Formula, Space group, Functional, Speed of longitudinal sound waves [km s⁻¹]
NaMnAsS3, P4322, ML-DFT-r2SCAN, 3.86
Ir2PbSe5, "P2/m, #10", ML-r²SCAN+rVV10, 3.22
Bi7In6Rb4, "Im-3m, #229", ML-r²SCAN+rVV10, 2.65
GaCo4Ti2Ge, "R-3m, #166", ML-DFT-r2SCAN, 6.41
Ni14Ga3Zn3La4, "P-3m1, #164", ML-DFT-r2SCAN, 4.64
Hf2Y2N3, "C2/m, #12", ML-DFT-r2SCAN, 5.94
GaV6ZrGe5, "P-6m2, #187", ML-DFT-r2SCAN, 6.47
Mg4Sc2ZnCu8Pt3, I-4m2, ML-DFT-r2SCAN, 4.53